V2C on β-Ga2O3(100) was studied in ML-r2SCAN with HSE06 band edges (remark: this method failed a lab check), where its electron barrier equals 0.2 eV.

A Te interstitial in cubic CdTe [F-43m, No. 216] was studied in ML-HSE06 hybrid DFT (remark: further charges may be stable), where its transition level above valence band (+1/0) equals 0.4 eV.

amorphous Si87B13 oxynitride with 24% N was studied in ML-r2SCAN with HSE06's shift (remark: a learned potential made the glass; this method failed a lab check), where its estimated Tauc gap equals 5.6 eV.

Within ML-r2SCAN meta-GGA, the (110) surface of cubic BaAu6O4 [Fm-3m, No. 225] is found to have an ionization potential of 5.1 eV.